Values estimated by a neural network (not first-principles results):

We ran ML-r2SCAN+rVV10 on the (100) surface plane of OsSbTi (#14) and found that its IP is 4.33 eV. When Y2MgScAg12 (#25) is calculated with ML-r²SCAN, the predicted Eg is 0.00 eV. We ran ML-r2SCAN+rVV10 on Mg5In2Hg2Se10 (#9) and found that its isotopically pure average lattice thermal conductivity at room temperature (r2SCAN, BTE) is 1.09 W m⁻¹ K⁻¹. When amorphous Sr46Sb35Y19 oxide is calculated with ML-r²SCAN (remark: a learned potential made the glass), the ΔE_form is -2.76 eV atom⁻¹. We ran ML-r²SCAN on Ba6Au2N (#14) and found that its shear modulus G is 7.5 GPa. We ran ML-r²SCAN on Ba3Nb4S12F2 (#166) and found that its E_form is -1.81 eV atom⁻¹. We ran ML-r²SCAN on Sr8PtPd2 (#12) and found that its E_form is -0.40 eV atom⁻¹. We ran ML-r2SCAN+rVV10 with HSE06 band edges on Fm-3m Cu(110) on Fm-3m PbS(111) (remark: this method failed a lab check) and found that its Ec − EF at the interface is -0.12 eV.